This document contains no calculations or measurements, only machine-learned estimates of what each named method would give. Some random noise has been added.

Note on one Na atom in an interstitial position in the first coordination shell of substitutional Sc on the In site in InP (remark: all defects neutral): pairwise binding energy with surrogate HSE06 is 0.4 eV.
For Pd substituting for Zn and an interstitial Ta atom on neighbouring sites in wurtzite ZnO, the defect-pair binding energy (all species neutral, positive for attraction) expected from surrogate HSE06 is 4.0 eV.
Surrogate HSE06 | a defect pair in θ-Al2O3 with Ag on the Al sublattice next to the C_O substitutional defect | neutral-pair binding energy (positive when the pair is more stable than its separate neutral parts) | 2.05 eV
Method: surrogate HSE06; property: neutral-pair binding energy; structure: the nearest-neighbour pair of the Cr_Cu substitutional defect and Re at a site normally held by Cu in cuprite Cu2O; value: 2.9 eV.
The surrogate HSE06 functional places the neutral-state binding energy for the first-neighbour pair formed by Hf on the Be sublattice and one Ba atom in place of a host Be atom in BeO at about 0.6 eV.
Going by surrogate HSE06, the pair binding energy (neutral charge states, negative if unbound) for the As-on-O substitution with F on the O sublattice as its nearest neighbour in InGaZnO4 (P2/m) should be about 1.4 eV.
The surrogate HSE06 value of the defect-pair binding energy for one P atom in place of a host Mo atom with a single C atom replacing S as its nearest neighbour in monolayer MoS2 (remark: all defects neutral) is 2.09 eV.
Modelling a single Se atom replacing C adjacent to Re on the Si sublattice in 4H-SiC with surrogate HSE06, one finds that the neutral-pair binding energy (positive when the pair is more stable than its separate neutral parts) is about 2.5 eV.
[surrogate HSE06] The pair binding strength (energy by which the neutral pair lies below its separate neutral constituents) for the nearest-neighbour configuration of a single Au interstitial and substitutional H on the Te site in CdTe (F-43m) is about 1.21 eV.
Evaluating the pairing energy (isolated neutral defects minus neutral pair, positive if bound) for a single Mn interstitial in the first coordination shell of interstitial S in AlN with surrogate HSE06 gives 3.17 eV.
Density functional theory with surrogate HSE06 puts the association energy (energy released on pairing, with all species neutral) for Ge substituting for Te as a nearest neighbour of Sb occupying one Te site in monolayer MoTe2 at about 0.9 eV.
Next is the nearest-neighbour pair of a single Pd interstitial and the Hf_Zr substitutional defect in ZrSiO4, where surrogate HSE06 puts the complex binding energy (sum of the two neutral formation energies minus that of the neutral pair) at about 0.82 eV.
In this work, the pairing energy (isolated neutral defects minus neutral pair, positive if bound) for an extra Zn atom between lattice sites and Sb occupying one O site side by side in BeO (P63mc) at the surrogate HSE06 level is 3.72 eV.
